A fitted model's guesses for possibly hypothetical materials.

| Compound | Space group | Case | Functional | Result |
|---|---|---|---|---|
| CsEu(CO3)2 | Cmcm, No. 63 | - | ML-r²SCAN shifted to the HSE06 gap | RI at 589 nm (along c) 1.7 |
| Cs2KAlSb2 | Ibam, No. 72 | at a temperature of 300 K | ML-DFT (r2SCAN) | κph with boundary scattering for 100 nm grains 0.7 W/(m K) |
| Sc3CuZn2 | P4/mmm | - | ML-DFT (r2SCAN) | absorptive part of the interband relative permittivity at 5 eV 7.8 |
| RhAlV2O6 | P1, No. 1 | - | ML-r²SCAN+U | phonon free energy at 100 K 75 meV atom⁻¹ |
| RaZrS3 | Cmcm | at 300 K | ML-r²SCAN+rVV10 | median heat-carrier speed 2.2 km s⁻¹ |
| Fe2Al3 | I4/mmm | - | ML-DFT (r2SCAN) | worst-axis ρ0λ 49 ×10⁻¹⁶ Ω m² |
| ScCu2Rh5 | Cc, No. 9 | - | ML-r²SCAN+U | magnetic transition temperature from mean-field theory (MFT) 75 K |
| SrMnRuSi2 | I-4m2, No. 119 | - | ML-DFT (r2SCAN) | elastic stiffness C11 183 GPa |
| CaTiZnP | P4/nmm, No. 129 | - | ML-DFT (r2SCAN) | cell volume per atom 20 Å³/atom |
| Sr3In7Pt4 | C2/m, No. 12 | - | ML-DFT (r2SCAN) | bulk modulus 71 GPa |
| Fr2Sc2Sn2O | I4/mmm | - | ML-DFT (r2SCAN) | minimum reflectance of the dip 33 % |
| C18H14FNO4 | P21 | - | ML-r²SCAN+SOC | valence-band spin splitting Δv 0.0 meV |